# Machine-learning estimates for possibly hypothetical materials (not simulated directly)

Q: What does ML-r2SCAN shifted to the HSE06 gap give for NaCl2F7 (#60)?
A: The predicted onset above band gap is 0.143 eV.

Q: What does ML-r2SCAN+rVV10 shifted to the HSE06 gap give for CdKBr2F (#14)?
A: The predicted onset above band gap is 0.150 eV.

Q: What does ML-r2SCAN+rVV10 shifted to the HSE06 gap give for the cesium zinc hydride CsZnH (#65)?
A: The predicted onset above band gap is 0.144 eV.

Task: estimate the ML-r2SCAN+rVV10 shifted to the HSE06 gap result for P10H10V (P21/c).
Answer: predicted onset above band gap 0.152 eV

Task: estimate the ML-r2SCAN shifted to the HSE06 gap+SOC result for Cs4MgSb2PbF18 (Fm-3m).
Answer: predicted onset above band gap 0.417 eV

Task: estimate the ML-r2SCAN+rVV10 shifted to the HSE06 gap result for C4H5CdClN2S3 (#14).
Answer: predicted onset above band gap 0.068 eV

Q: What does ML-r2SCAN shifted to the HSE06 gap give for Sr6TaPN6 (P42/m)?
A: The predicted onset above band gap is 0.200 eV.

Q: What does ML-r2SCAN+rVV10 shifted to the HSE06 gap give for the thallium tin iodide Tl2SnI4 (#65)?
A: The predicted onset above band gap is 0.380 eV.

Task: estimate the ML-r2SCAN shifted to the HSE06 gap result for GeSeS (#52).
Answer: predicted onset above band gap 0.368 eV

Q: What does ML-r2SCAN+rVV10 shifted to the HSE06 gap give for ScLaPoICl3 (#2)?
A: The predicted onset above band gap is 0.180 eV.

Task: estimate the ML-r2SCAN+rVV10 shifted to the HSE06 gap result for Na2CeYTe4 (P2/m).
Answer: predicted onset above band gap 0.534 eV

Task: estimate the ML-r2SCAN+rVV10 shifted to the HSE06 gap result for KLiPa2H4Br16 (C2/m).
Answer: predicted onset above band gap 0.137 eV

Q: What does ML-r2SCAN+U shifted to the HSE06 gap give for Fe3Pt2O8 (P21/c)?
A: The predicted onset above band gap is 0.100 eV.

Q: What does ML-r2SCAN+U shifted to the HSE06 gap give for the neodymium yttrium iron oxide NdYFe2O6 (#160) (remark: 4f levels left out)?
A: The predicted onset above band gap is 0.151 eV.

Task: estimate the ML-r2SCAN+rVV10 shifted to the HSE06 gap result for PbSeHBr (#12).
Answer: predicted onset above band gap 0.284 eV

Task: estimate the ML-r2SCAN+U shifted to the HSE06 gap result for the strontium iron tin oxide Sr3Fe10SnO20 (#12).
Answer: predicted onset above band gap 0.299 eV

Q: What does ML-r2SCAN shifted to the HSE06 gap+SOC give for Cd2SeO4F2 (#15)?
A: The predicted onset above band gap is 0.743 eV.

Q: What does ML-r2SCAN+rVV10 shifted to the HSE06 gap give for NaCa2Cl5 (Cmcm)?
A: The predicted onset above band gap is 0.234 eV.

Q: What does ML-r2SCAN+rVV10 shifted to the HSE06 gap give for the rubidium silver niobium telluride Rb2AgNbTe4 (#70)?
A: The predicted onset above band gap is 0.276 eV.

Task: estimate the ML-r2SCAN+rVV10 shifted to the HSE06 gap result for Ca6PoSe5 (#85).
Answer: predicted onset above band gap 0.674 eV

Task: estimate the ML-r2SCAN shifted to the HSE06 gap result for Sr3InO6 (Cmc21).
Answer: predicted onset above band gap 0.080 eV

Q: What does ML-r2SCAN shifted to the HSE06 gap give for the lanthanum gallium tungsten oxide LaGaWO6 (#14)?
A: The predicted onset above band gap is 0.202 eV.

Q: What does ML-r2SCAN shifted to the HSE06 gap give for GaNa2BO4 (#14)?
A: The predicted onset above band gap is 0.480 eV.

Task: estimate the ML-r2SCAN shifted to the HSE06 gap result for AlHfLi3H2O4 (#6).
Answer: predicted onset above band gap 0.335 eV

Q: What does ML-r2SCAN shifted to the HSE06 gap give for Sr3CdV2O9 (C2)?
A: The predicted onset above band gap is 0.126 eV.

Q: What does ML-r2SCAN+rVV10 shifted to the HSE06 gap give for C4H5ON2Br (#2)?
A: The predicted onset above band gap is 0.087 eV.

Task: estimate the ML-r2SCAN shifted to the HSE06 gap result for DyBiV2O8 (Cm) (remark: 4f levels left out).
Answer: predicted onset above band gap 0.212 eV

Q: What does ML-r2SCAN shifted to the HSE06 gap give for the cesium thallium manganese fluoride Cs2TlMnF6 (#225)?
A: The predicted onset above band gap is 0.128 eV.

Task: estimate the ML-r2SCAN shifted to the HSE06 gap result for Al4ScY2Li3S12 (#147).
Answer: predicted onset above band gap 0.331 eV

Q: What does ML-r2SCAN+rVV10 shifted to the HSE06 gap give for C6H12O2 (#2)?
A: The predicted onset above band gap is 0.223 eV.

Q: What does ML-r2SCAN+U shifted to the HSE06 gap give for the tin zirconium tungsten oxide Sn2ZrWO6 (#1)?
A: The predicted onset above band gap is 0.355 eV.

Q: What does ML-r2SCAN+rVV10 shifted to the HSE06 gap give for Cr3TeBr3Cl4 (#156)?
A: The predicted onset above band gap is 0.235 eV.